Task: estimate the ML-r2SCAN result for hexagonal Hf₄C₂BiP in P6̄m2, #187.
Answer: states at Fermi level with spin-orbit coupling 0.380 per eV per atom

Task: estimate the ML-r2SCAN result for monoclinic Au₆Ag₅ in C2/m, #12.
Answer: states at Fermi level with spin-orbit coupling 0.260 per eV per atom

Task: estimate the ML-r2SCAN result for SrPtCd6 in P4/mmm.
Answer: states at Fermi level with spin-orbit coupling 0.448 per eV per atom

Q: What does ML-r2SCAN+rVV10 give for tetragonal Hf₂MgCSb in P4/mmm, #123?
A: The states at Fermi level with spin-orbit coupling is 0.435 per eV per atom.

Q: What does ML-r2SCAN give for hexagonal RhPd₂Al₂ in P6/mmm, #191?
A: The states at Fermi level with spin-orbit coupling is 0.215 per eV per atom.

Q: What does ML-r2SCAN give for orthorhombic LaGa₂In₂ in Cmcm, #63?
A: The states at Fermi level with spin-orbit coupling is 0.372 per eV per atom.

Q: What does ML-r2SCAN give for monoclinic SrY₄Pt₂ in P2₁/m, #11?
A: The states at Fermi level with spin-orbit coupling is 0.88 per eV per atom.

Task: estimate the ML-r2SCAN result for Y6Sn2Pt19Rh3 in Amm2.
Answer: states at Fermi level with spin-orbit coupling 0.561 per eV per atom

Task: estimate the ML-r2SCAN+rVV10 result for Ba8Rh3Ag in R-3m.
Answer: states at Fermi level with spin-orbit coupling 0.603 per eV per atom

Q: What does ML-r2SCAN+rVV10 give for monoclinic Sr₈IrAu₂ in C2/m, #12?
A: The states at Fermi level with spin-orbit coupling is 0.67 per eV per atom.

Task: estimate the ML-r2SCAN result for In4Zn3Sn in R-3m.
Answer: states at Fermi level with spin-orbit coupling 0.385 per eV per atom

Task: estimate the ML-r2SCAN result for rhombohedral La₃BiAu₂₄Se₄ in R3̄, #148.
Answer: states at Fermi level with spin-orbit coupling 0.254 per eV per atom

Task: estimate the ML-r2SCAN result for orthorhombic Co₂CrSb in Pmmn, #59.
Answer: states at Fermi level with spin-orbit coupling 0.614 per eV per atom

Q: What does ML-r2SCAN give for tetragonal LaIrNiGe₂ in P4/nmm, #129?
A: The states at Fermi level with spin-orbit coupling is 0.361 per eV per atom.

Task: estimate the ML-r2SCAN result for Ti10SiBi6 in P-31m.
Answer: states at Fermi level with spin-orbit coupling 0.67 per eV per atom

Task: estimate the ML-r2SCAN result for tetragonal HfAl₄Co₅ in P4/mmm, #123.
Answer: states at Fermi level with spin-orbit coupling 0.292 per eV per atom